Estimates from a network trained on simulations for possibly hypothetical materials (not calculations):

When Cu(001) on BaWO4(001) (scheelite structure) is calculated with ML-r2SCAN+rVV10 with HSE06 band edges, the electron barrier is 1.86 eV. When Pb(001) on top of matlockite-type BiOCl(001) is calculated with ML-r2SCAN+rVV10 with HSE06 band edges, the electron barrier is -0.15 eV. When Sn(100) on top of Sr-terminated orthorhombic perovskite-type SrHfO3(101) is calculated with ML-r2SCAN+rVV10 with HSE06 band edges, the electron barrier is 2.23 eV. We ran ML-r2SCAN+rVV10 with HSE06 band edges on Sr(111) on Li-ended LiAlO2(101) (γ-LiAlO2 structure) and found that its electron barrier is 0.94 eV. When Pb(111) on top of lithium niobate-type LiTaO3(11−20) is calculated with ML-r2SCAN+rVV10 with HSE06 band edges, the electron barrier is 0.94 eV. When CuPd(110) on top of rock salt-type KCl(110) is calculated with ML-r2SCAN+rVV10 with HSE06 band edges, the electron barrier is 2.83 eV. We ran ML-r2SCAN+rVV10 with HSE06 band edges on Pt(111) on top of spinel-type MgGa2O4(001) and found that its electron barrier is 2.35 eV. When Cu(001) on top of SnO2-terminated cubic perovskite-type BaSnO3(001) is calculated with ML-r2SCAN+rVV10 with HSE06 band edges, the electron barrier is -0.05 eV. When Ni(111) on top of rhombohedral perovskite-type LaAlO3(10−10) is calculated with ML-r2SCAN+rVV10 with HSE06 band edges, the electron barrier is 2.02 eV. We ran ML-r2SCAN+rVV10 with HSE06 band edges on Ir(111) on top of wurtzite-type AlN(10−10) and found that its electron barrier is 3.46 eV. When Tl(0001) on top of orthorhombic perovskite-type SrHfO3(001) is calculated with ML-r2SCAN+rVV10 with HSE06 band edges, the electron barrier is 2.03 eV. We ran ML-r2SCAN+rVV10 with HSE06 band edges on Cr(110) on GeO2(0001) (quartz structure) and found that its electron barrier is 0.93 eV.